Estimates, from a fitted model

# ML-estimated volume per atom [Å³]; ML-estimated bulk modulus [GPa]
HoNi4Te, 15.09, 126
AsFe3Mo3O9Sm, 11.92, 156
K0.01Rb3.99H4Mo5Se2O23, 14.97, 28.3
AgB2F8, 12.95, 15.5
BCl2.25Br0.75, 27.8, 6.1
Ir2Mn6Pd2Tb, 15.57, 131
AlB3BrH7O4P4, 13.94, 16.9
Ag3RhCl6, 22.3, 34.1
CaO7P2Zn, 11.61, 79
Br2C10Co2Mn2O11, 17.75, 25.6
Cu2ErSn, 17.87, 95
BeF4H5NORb, 10.84, 20.8
As0.02InP0.98, 25.4, 68
LaReMoO8 (P21/c), 15.68, 47.1
CuS3Sr2, 23.1, 59
NaPrS2O8, 12.79, 63
AgH7N6OYb2, 9.76, 47.9
Sr2NbO3N, 14.71, 127
AuRh, 15.26, 207
Cl8H20Ni3O2Se2Si12, 17.12, 11.6
K9Na4NbO27S6, 14.73, 33.7
CaPb2Sr, 32.6, 32.8
Ge13Na3 (Cmcm), 22.8, 47.6
RbMo3Cl4O3 (P31c), 20.8, 29.4
Ni2O8Tc3, 10.56, 176
Cs2LiZn2H5C4O14, 12.40, 27.8
Ge8Mo, 17.93, 95
Au3In5Zr2, 20.5, 106
Ca0.3Y0.3F2.7, 15.56, 26.8
Ca2ZnP2, 22.4, 59
As2CdIr, 19.23, 116
FS6SiSm3, 20.5, 75